amorphous SiO2/HfO2 stack with an oxide layer whose cations are 75% calcium and 25% lutetium / ML-r2SCAN meta-GGA (remark: a learned potential made the glass; this method failed a lab check; the HfO2 is largely crystalline) / V_th shift: -0.737 V
amorphous SiO2/HfO2 stack with an oxide layer whose cations are 75% lanthanum and 25% promethium / ML-r2SCAN meta-GGA (remark: a learned potential made the glass; this method failed a lab check; the HfO2 is largely crystalline) / V_th shift: -0.626 V
amorphous SiO2/HfO2 with an oxide layer of V, at 3.6×10¹⁴ cations/cm² / ML-r2SCAN meta-GGA (remark: a learned potential made the glass; this method failed a lab check; the HfO2 is largely crystalline) / V_th shift: -0.233 V
amorphous SiO2/HfO2 stack with an oxide layer whose cations are 75% scandium and 25% niobium / ML-r2SCAN meta-GGA (remark: a learned potential made the glass; this method failed a lab check; the HfO2 is largely crystalline) / V_th shift: -0.095 V
amorphous SiO2/HfO2 stack with an oxide layer whose cations are 75% boron and 25% gallium / ML-r2SCAN meta-GGA (remark: a learned potential made the glass; this method failed a lab check; the HfO2 is largely crystalline) / V_th shift: -0.067 V
amorphous SiO2/HfO2 stack with an oxide layer whose cations are 50% phosphorus and 50% uranium / ML-r2SCAN meta-GGA (remark: a learned potential made the glass; this method failed a lab check; the HfO2 is largely crystalline) / V_th shift: -0.452 V
amorphous SiO2/HfO2 stack with an oxide layer whose cations are 50% cerium and 50% phosphorus / ML-r2SCAN meta-GGA (remark: a learned potential made the glass; this method failed a lab check; the HfO2 is largely crystalline) / V_th shift: -0.584 V
amorphous SiO2/HfO2 with an oxide layer of 50% Gd and 50% Sc / ML-r2SCAN meta-GGA (remark: a learned potential made the glass; this method failed a lab check; the HfO2 is largely crystalline) / V_th shift: -0.297 V
amorphous SiO2/HfO2 stack with an oxide layer whose cations are 75% strontium and 25% yttrium / ML-r2SCAN meta-GGA (remark: a learned potential made the glass; this method failed a lab check; the HfO2 is largely crystalline) / V_th shift: -1.012 V
amorphous SiO2–HfO2 dielectric stack whose actinium oxide interlayer contains 3.6×10¹⁴ cations per square centimetre / ML-r2SCAN meta-GGA (remark: a learned potential made the glass; this method failed a lab check; the HfO2 is largely crystalline) / V_th shift: -0.599 V
amorphous SiO2/HfO2 with an oxide layer of 75% V and 25% Ba / ML-r2SCAN meta-GGA (remark: a learned potential made the glass; this method failed a lab check; the HfO2 is largely crystalline) / V_th shift: -0.594 V
amorphous SiO2/HfO2 stack with an oxide layer whose cations are 50% bismuth and 50% lanthanum / ML-r2SCAN meta-GGA (remark: a learned potential made the glass; this method failed a lab check; the HfO2 is largely crystalline) / V_th shift: -0.713 V
amorphous SiO2/HfO2 stack with an oxide layer whose cations are 75% cesium and 25% magnesium / ML-r2SCAN meta-GGA (remark: a learned potential made the glass; this method failed a lab check; the HfO2 is largely crystalline) / V_th shift: -1.871 V
amorphous SiO2/HfO2 stack with an oxide layer whose cations are 75% cerium and 25% strontium / ML-r2SCAN meta-GGA (remark: a learned potential made the glass; this method failed a lab check; the HfO2 is largely crystalline) / V_th shift: -0.592 V
amorphous SiO2/HfO2 stack with an oxide layer whose cations are 75% thallium and 25% zirconium / ML-r2SCAN meta-GGA (remark: a learned potential made the glass; this method failed a lab check; the HfO2 is largely crystalline) / V_th shift: -0.977 V
amorphous SiO2/HfO2 stack with an oxide layer whose cations are 50% barium and 50% thallium / ML-r2SCAN meta-GGA (remark: a learned potential made the glass; this method failed a lab check; the HfO2 is largely crystalline) / V_th shift: -1.284 V
amorphous SiO2/HfO2 stack with an oxide layer whose cations are 75% boron and 25% thallium / ML-r2SCAN meta-GGA (remark: a learned potential made the glass; this method failed a lab check; the HfO2 is largely crystalline) / V_th shift: -0.649 V
a-SiO2/a-HfO2 heterostructure with a ternary oxide interlayer of 50 cation% Be and 50 cation% Ta at a cation sheet density of 3.6×10¹⁴ cm⁻² / ML-r2SCAN meta-GGA (remark: a learned potential made the glass; this method failed a lab check; the HfO2 is largely crystalline) / V_th shift: 0.017 V
amorphous SiO2/HfO2 with an oxide layer of 75% Yb and 25% Ga / ML-r2SCAN meta-GGA (remark: a learned potential made the glass; this method failed a lab check; the HfO2 is largely crystalline) / V_th shift: -0.182 V
amorphous SiO2/HfO2 stack with an oxide layer whose cations are 75% uranium and 25% tungsten / ML-r2SCAN meta-GGA (remark: a learned potential made the glass; this method failed a lab check; the HfO2 is largely crystalline) / V_th shift: -0.257 V
amorphous SiO2/HfO2 with an oxide layer of 50% Ge and 50% Na, at 10.9×10¹⁴ cations/cm² / ML-r2SCAN meta-GGA (remark: a learned potential made the glass; this method failed a lab check; the HfO2 is largely crystalline) / V_th shift: -0.867 V
amorphous SiO2/HfO2 stack with an oxide layer whose cations are 50% carbon and 50% tantalum / ML-r2SCAN meta-GGA (remark: a learned potential made the glass; this method failed a lab check; the HfO2 is largely crystalline) / V_th shift: -0.405 V
amorphous SiO2/HfO2 stack with an oxide layer whose cations are 75% niobium and 25% sodium / ML-r2SCAN meta-GGA (remark: a learned potential made the glass; this method failed a lab check; the HfO2 is largely crystalline) / V_th shift: -0.650 V
amorphous SiO2/HfO2 stack with an oxide layer whose cations are 50% cesium and 50% yttrium / ML-r2SCAN meta-GGA (remark: a learned potential made the glass; this method failed a lab check; the HfO2 is largely crystalline) / V_th shift: -1.211 V
a-SiO2/a-HfO2 heterostructure with a ternary oxide interlayer of 50 cation% Nb and 50 cation% Zr at a cation sheet density of 10.9×10¹⁴ cm⁻² / ML-r2SCAN meta-GGA (remark: a learned potential made the glass; this method failed a lab check; the HfO2 is largely crystalline) / V_th shift: -0.114 V
amorphous SiO2/HfO2 stack with an oxide layer whose cations are 50% dysprosium and 50% germanium / ML-r2SCAN meta-GGA (remark: a learned potential made the glass; this method failed a lab check; the HfO2 is largely crystalline) / V_th shift: -0.199 V
amorphous SiO2/HfO2 stack with an oxide layer whose cations are 75% polonium and 25% lead / ML-r2SCAN meta-GGA (remark: a learned potential made the glass; this method failed a lab check; the HfO2 is largely crystalline) / V_th shift: -0.854 V
amorphous SiO2/HfO2 stack with an oxide layer whose cations are 75% thorium and 25% vanadium / ML-r2SCAN meta-GGA (remark: a learned potential made the glass; this method failed a lab check; the HfO2 is largely crystalline) / V_th shift: -0.324 V
amorphous SiO2/HfO2 with an oxide layer of 75% Be and 25% Sm / ML-r2SCAN meta-GGA (remark: a learned potential made the glass; this method failed a lab check; the HfO2 is largely crystalline) / V_th shift: -0.114 V
amorphous SiO2/HfO2 stack with an oxide layer whose cations are 50% cerium and 50% niobium / ML-r2SCAN meta-GGA (remark: a learned potential made the glass; this method failed a lab check; the HfO2 is largely crystalline) / V_th shift: -0.437 V
amorphous SiO2/HfO2 stack with an oxide layer whose cations are 75% thallium and 25% lutetium / ML-r2SCAN meta-GGA (remark: a learned potential made the glass; this method failed a lab check; the HfO2 is largely crystalline) / V_th shift: -0.972 V